Surrogate-model predictions for materials that may not exist (not first-principles results)

With an ML model of the study of adsorption in HSE06+D4 (starting from r2SCAN's structures), we obtain for cubic Y<sub>15</sub>Pd<sub>4</sub>Se<sub>18</sub>O(111) surface [P-43m, cubic] an adsorption energy ΔE_N calculated with HSE06+D4 of -0.3 eV.
Calculations on a (100)-oriented surface of orthorhombic Pt<sub>3</sub>Cu<sub>3</sub>Ag<sub>2</sub> intermetallic [Pmmm, orthorhombic] with ML-r²SCAN yield a DFT-r2SCAN adsorption energy of atomic hydrogen of -0.6 eV.
With an ML model of the study of adsorption in HSE06+D4 (starting from r2SCAN's structures), we obtain for orthorhombic Sn<sub>4</sub>S<sub>3</sub>O(021) surface [Cmme, orthorhombic] a CO adsorption energy (HSE06+D4) of -0.2 eV.
Calculations on a (11-20)-oriented surface of hexagonal Mg<sub>3</sub>Ga<sub>3</sub>Sn intermetallic [P6<sub>3</sub>/m, hexagonal] with ML-RPBE yield a RPBE E<sub>ad</sub>(NH<sub>3</sub>) of -0.6 eV.
With ML-RPBE, we obtain for cubic ordered Hf<sub>0.75</sub>Ti<sub>0.25</sub>C(100) surface [Pm-3m, cubic] a DFT-RPBE adsorption energy E<sub>ads</sub> of O of 0.0 eV.
With an ML model of the study of adsorption in HSE06 (starting from r2SCAN's structures), we obtain for a (10-12)-oriented surface of hexagonal LaNi<sub>5</sub> intermetallic [P6/mmm, hexagonal] an E<sub>ads</sub> of CO (HSE06) of -2.4 eV.
Calculations on tetragonal Ti<sub>3</sub>Fe<sub>2</sub>B<sub>3</sub>Mo(103) surface [I4/mmm, tetragonal] with ML-r²SCAN yield a DFT-r2SCAN adsorption energy of atomic carbon of 0.6 eV.
Calculations on monoclinic barium ruthenium germanide BaRuGe<sub>2</sub>(010) surface [P2<sub>1</sub>/m, monoclinic] with ML-RPBE yield a DFT-RPBE adsorption energy E<sub>ads</sub> of H of -0.3 eV.